ML-r2SCAN predicts that Ca2Rh4Sn3Ge (space group P-4m2) has an estimated E_gap of 0.0 eV.
ML-r2SCAN+rVV10 gives monoclinic C12H10ClN3O (space group P2_1, monoclinic) a mh* of 8 mₑ.
ML-r2SCAN gives the interface between Sb3Ag and a-HfO2 (remark: a learned potential made the glass) a rigid work of separation of 0.3 J/m^2.
ML-r2SCAN gives an amorphous SiO2/HfO2 stack with a layer of zirconium oxide (remark: a learned potential made the glass; this method failed a lab check; the HfO2 is largely crystalline) a ΔVT of -0.09 V.
ML-r2SCAN gives F-doped Au at 750 K a Gibbs free energy of grain boundary segregation of -0.4 eV.
ML-r2SCAN+rVV10 on a learned potential's paths predicts that Bi migration by the interstitial mechanism in Sr2Bi3 (space group Immm) (path: the easiest) has a diffusion barrier of 0.1 eV.
ML-r2SCAN gives orthorhombic ScGdO3 (space group Imma, orthorhombic) an electron band mass of 4 mₑ.
ML-HSE06 + spin-orbit coupling gives the interface of Hg0.125Zn0.4375Cd0.4375S0.4375Te0.5625 with Hg0.4375Cd0.5625S0.6875Te0.3125, (001) orientation, at the in-plane lattice constant of InP (remark: this method failed a lab check) a band offset VBM(first layer) − VBM(second layer) of 0.1 eV.
ML-r2SCAN gives monoclinic Ir5Mn6S (space group C2/m, monoclinic) a plasma energy of 2.5 eV.
ML-LDA gives an orthorhombic Zn2Pd5Sb(100) slab (space group Fmm2, orthorhombic) a surface energy γ of 1.4 J/m^2.
ML-r2SCAN+rVV10 gives amorphous H-Co-Ti (33 at.% Co and 27 at.% Ti, balance H, density 2.285 g/cm³) (remark: a learned potential made the glass) a ΔEf of -0.1 eV per atom.
ML-r2SCAN predicts that MoAl5 on O-terminated diamond(001) has an interface energy of -4.0 J/m^2.